Properties predicted by machine learning for possibly hypothetical materials (not calculations)

When In2GaSn2 [Pmmm] is calculated with ML-r²SCAN+rVV10, the permittivity at 633 nm (ε2) is 21.9.
We ran ML-r²SCAN on Ni3ZrGa2 [Immm] and found that its permittivity at 633 nm (ε2) is 19.4.
When WNi9Zn2 [R-3m] is calculated with ML-r²SCAN, the permittivity at 633 nm (ε2) is 30.3.
When Mg3Ta4Si3Ge4Mo9 [I4/mmm] is calculated with ML-r²SCAN, the permittivity at 633 nm (ε2) is 24.2.
We ran ML-r²SCAN+rVV10 on La3Nd3Sb4PtO [Pmm2] and found that its permittivity at 633 nm (ε2) is 9.9.
We ran ML-r²SCAN on Nb2BAu [P4/mmm] and found that its permittivity at 633 nm (ε2) is 19.1.
We ran ML-r²SCAN on Ga10Cu3Pd [P-3m1] and found that its permittivity at 633 nm (ε2) is 27.0.
We ran ML-r²SCAN on La3Ni2V4 [C2/m] and found that its permittivity at 633 nm (ε2) is 25.9.
We ran ML-r²SCAN on Sr2AgSi3 [Fmmm] and found that its permittivity at 633 nm (ε2) is 12.1.
We ran ML-r²SCAN on LaGaCu [P-6m2] and found that its permittivity at 633 nm (ε2) is 14.6.
We ran ML-r²SCAN on ZrAu2 [P4/nmm] and found that its permittivity at 633 nm (ε2) is 21.0.
We ran ML-r²SCAN on Sc4AgRh3 [R-3m] and found that its permittivity at 633 nm (ε2) is 9.3.